Learned estimates of DFT results:

Task: estimate the ML-r2SCAN meta-GGA result for AgIn2TaSe4 (silver indium tantalum selenide) (No. 121).
Answer: conduction-band effective mass parallel to the ab plane 1.0 m_e

Q: What does ML-r²SCAN+rVV10 give for KAgPuCl6 (potassium silver plutonium chloride) (No. 163)?
A: The conduction-band effective mass parallel to the ab plane is 27 m_e.

Task: estimate the ML-r²SCAN+rVV10 result for Al7Se10 (aluminum selenide) (No. 155).
Answer: conduction-band effective mass parallel to the ab plane 1.0 m_e

Task: estimate the ML-r2SCAN meta-GGA result for SrBa2TeO6 (No. 148).
Answer: conduction-band effective mass parallel to the ab plane 0.5 m_e

Task: estimate the ML-r2SCAN meta-GGA result for YBiNb2O8 (yttrium bismuth niobium oxide) (No. 119).
Answer: conduction-band effective mass parallel to the ab plane 1.3 m_e

Task: estimate the ML-r2SCAN meta-GGA result for La2NHS (No. 119).
Answer: conduction-band effective mass parallel to the ab plane 0.6 m_e

Q: What does ML-r²SCAN+U give for MnSb2F8 (I-42m)?
A: The conduction-band effective mass parallel to the ab plane is 1.3 m_e.

Task: estimate the ML-r²SCAN+rVV10 result for Fr2Ba2AgAuBr10 (No. 139).
Answer: conduction-band effective mass parallel to the ab plane 0.7 m_e

Q: What does ML-r²SCAN+rVV10 give for Ca2TeF2 (No. 139)?
A: The conduction-band effective mass parallel to the ab plane is 1.1 m_e.

Q: What does ML-r2SCAN meta-GGA give for KAcCu2F8 (I422)?
A: The conduction-band effective mass parallel to the ab plane is 31 m_e.

Q: What does ML-r2SCAN meta-GGA give for BiTlF6 (bismuth thallium fluoride) (No. 148)?
A: The conduction-band effective mass parallel to the ab plane is 1.1 m_e.

Task: estimate the ML-r2SCAN meta-GGA result for TlCa2Al2F11 (I4cm).
Answer: conduction-band effective mass parallel to the ab plane 1.5 m_e

Q: What does ML-r2SCAN meta-GGA give for ScTa3(AsO4)6 (R3)?
A: The conduction-band effective mass parallel to the ab plane is 3 m_e.

Task: estimate the ML-r2SCAN meta-GGA result for NaLuW2O8 (sodium lutetium tungstate) (No. 82).
Answer: conduction-band effective mass parallel to the ab plane 1.8 m_e

Task: estimate the ML-r2SCAN meta-GGA result for NaGaSiO4 (No. 159).
Answer: conduction-band effective mass parallel to the ab plane 0.5 m_e

Task: estimate the ML-r²SCAN+U result for Ca3Sn3PdO8 (R-3m).
Answer: conduction-band effective mass parallel to the ab plane 0.6 m_e

Task: estimate the ML-r²SCAN+rVV10 result for Ra4SrSe5 (radium strontium selenide) (No. 166).
Answer: conduction-band effective mass parallel to the ab plane 0.4 m_e

Task: estimate the ML-r2SCAN meta-GGA result for RbLaCu2F8 (rubidium lanthanum copper fluoride) (No. 97).
Answer: conduction-band effective mass parallel to the ab plane 29 m_e

Task: estimate the ML-r2SCAN meta-GGA result for Cs3Ag3P2 (cesium silver phosphide) (No. 166).
Answer: conduction-band effective mass parallel to the ab plane 0.3 m_e

Q: What does ML-r2SCAN meta-GGA give for K2BeOsO4 (potassium beryllium osmium oxide) (No. 119)?
A: The conduction-band effective mass parallel to the ab plane is 2.1 m_e.

Task: estimate the ML-r²SCAN+U result for Ce4NiO10 (cerium nickel oxide) (No. 166).
Answer: conduction-band effective mass parallel to the ab plane 9 m_e

Task: estimate the ML-r²SCAN+rVV10 result for Cs2LiScCl6 (cesium lithium scandium chloride) (No. 166).
Answer: conduction-band effective mass parallel to the ab plane 5 m_e

Task: estimate the ML-r²SCAN+U result for Mg4Be4Fe3Ru6O23 (No. 146).
Answer: conduction-band effective mass parallel to the ab plane 14 m_e

Task: estimate the ML-r2SCAN meta-GGA result for LiGeInS4 (No. 82).
Answer: conduction-band effective mass parallel to the ab plane 0.5 m_e